## Hg solute in Ta at 750 K
ML-r2SCAN meta-GGA results
free energy of solute segregation to grain boundaries: -0.5 eV

## C solute in Co at 450 K
ML-r2SCAN meta-GGA results
free energy of solute segregation to grain boundaries: -0.7 eV